Estimates for ideal, clean interfaces

film of InSe(0001) (P63/mmc) on SrMg2N2(10-11); estimated r2SCAN+rVV10; interfacial work of separation 0.42 J m⁻²
P63/mmc Nb2GaC(0001) on I-42d CdGeAs2(110); estimated r2SCAN+rVV10 (remark: this method failed a lab check: work of separation); interfacial work of separation 3.09 J m⁻²
Y(0001) in contact with WSi-terminated W5Si3-structured W5Si3(110); estimated r2SCAN+rVV10 (remark: this method has passed no lab check, and failed one on pairs that react); interfacial work of separation 3.56 J m⁻²
film of Bi2Se3(0001) on ZrS2(0001); estimated r2SCAN+rVV10; interfacial work of separation 0.23 J m⁻²
film of Ni(100) on PaAs2(001); estimated r2SCAN+rVV10; interfacial work of separation 3.21 J m⁻²
film of monoclinic Ga2O3(100) on BeSiN2(100); estimated r2SCAN+rVV10; interfacial work of separation 1.8 J m⁻²
film of KAuO2(001) on cubic ZrO2(111); estimated r2SCAN+rVV10; interfacial work of separation 0.29 J m⁻²
film of CoSi2(110) on ScB12(110); estimated r2SCAN+rVV10; interfacial work of separation 4.06 J m⁻²
film of ScPt3(100) on NdTe(100); estimated r2SCAN+rVV10; interfacial work of separation 2.6 J m⁻²
film of Pt3Te4(0001) on KInTe2(110); estimated r2SCAN+rVV10 (remark: this method failed a lab check: work of separation); interfacial work of separation 0.32 J m⁻²
film of Nb(110) on AlTaO4(010); estimated r2SCAN+rVV10 (remark: this method failed a lab check: work of separation); interfacial work of separation 2.03 J m⁻²
film of MoP2(010) on Mg(0001); estimated r2SCAN+rVV10; interfacial work of separation 1.54 J m⁻²